Rough figures, taken from calculations and perturbed at random

{"compound": "monoclinic HfO2", "system": "Nb_Hf-Sr_Hf complex", "method": "approximate HSE06", "remark": "the host may rearrange around Nb_Hf–Sr_Hf(+2); a lower state of Nb_Hf–Sr_Hf(+2) may be missing; the host may rearrange around Sr_Hf(+1)", "pair binding energy at total charge +2 [eV]": -0.18}
{"compound": "wurtzite GaN", "system": "Be on Ga's site next to a vacancy of Ga", "method": "approximate HSE06", "remark": "Be_Ga–v_Ga(+2) can rearrange into a lower defect; the host may rearrange around Be_Ga–v_Ga(+2); Be_Ga–v_Ga can rearrange into a lower defect", "binding energy for E_F pinned at the valence band's top [eV]": 1.45}
{"compound": "monoclinic ZrO2", "space_group": "P21/c", "system": "one Y atom in place of a host Zr atom in the first coordination shell of the O monovacancy", "method": "approximate HSE06", "binding energy (positive if they attract) (Y_Zr(-1) + v_O(0) → Y_Zr–v_O(-1)) [eV]": -0.17}
{"compound": "4H-SiC", "system": "O_C-V_C complex", "method": "approximate HSE06", "binding energy at E_F = the valence band's top [eV]": -1.82}
{"compound": "wurtzite ZnO", "system": "Cl substituting for O next to N on the O sublattice", "method": "approximate HSE06", "charge-conserving binding energy for Cl_O(+1) + N_O(-1) → Cl_O–N_O(0) [eV]": 0.71}
{"compound": "silicon", "system": "N_Si-O_i pair", "method": "approximate HSE06", "neutral complex dissociation energy [eV]": 1.22}
{"compound": "α-Al2O3", "space_group": "R-3c", "system": "nearest-neighbor pair of substitutional C on the O sublattice and substitutional C on the Al sublattice", "method": "approximate HSE06", "remark": "a level of C_Al–C_O may be missing", "binding energy of the pair in charge state -3 [eV]": 4.48}
{"compound": "C", "space_group": "Fd-3m", "system": "vacancy of C next to interstitial H", "method": "approximate HSE06", "binding energy of the neutral pair [eV]": 6.28}
{"compound": "bulk 2H-WSe2", "system": "N_Se-Ta_W complex", "method": "approximate HSE06", "binding energy (positive if they attract) (Fermi level at the conduction band's bottom) [eV]": -0.62}
{"compound": "α-quartz SiO2", "system": "nearest-neighbor pair of Hf on the Si site and F in place of one O atom", "method": "approximate HSE06", "pair binding energy for a Fermi level at mid-gap [eV]": 0.98}
{"compound": "wurtzite AlN", "system": "empty N lattice site and substitutional Zr on the Al site on neighbouring sites", "method": "approximate HSE06", "binding energy in the neutral charge state [eV]": 2.32}
{"compound": "rock-salt MgO", "system": "Ga on Mg's site next to Ga on Mg's site", "method": "approximate HSE06", "binding energy (positive if they attract) (between neutral defects) [eV]": 0.38}
{"compound": "zinc-blende GaAs", "system": "C_As-S_As complex", "method": "approximate HSE06", "binding energy (positive if they attract) (between neutral defects) [eV]": 1.58}
{"compound": "HfZrO4", "space_group": "Pc", "system": "Y occupying one Zr site and the W-on-Hf substitution on neighbouring sites, an ordered alloy", "method": "approximate HSE06", "remark": "some electrons of W_Hf–Y_Zr(-7) may be the host's own; W_Hf–Y_Zr(-7) may not be converged; some electrons of W_Hf(-6) may be the host's own; W_Hf(-6) may not be converged; the host may rearrange around W_Hf(-6)", "complex binding energy for total charge -7 [eV]": 0.17}
{"compound": "zinc-blende SiGe", "space_group": "F-43m", "system": "one Sn atom in place of a host Ge atom as a nearest neighbour of the B_Si substitutional defect, an ordered alloy", "method": "approximate HSE06", "remark": "B_Si–Sn_Ge(-1) can rearrange into a lower defect; B_Si(-1) can rearrange into a lower defect; Sn_Ge(0) can rearrange into a lower defect", "binding energy for all-neutral constituents [eV]": 0.74}